## RbSb2 in #2
ML-r2SCAN+rVV10 results
CBM effective mass: 0.36 m_0

## Ge13H8AuN3S2 in C2
ML-r2SCAN+rVV10 results
CBM effective mass: 0.55 m_0

## ordered LiSi0.5Ge0.5NO in #2
ML-DFT-r2SCAN results
CBM effective mass: 0.47 m_0

## NbAmO4 in #15
ML-DFT-r2SCAN results
CBM effective mass: 13.4 m_0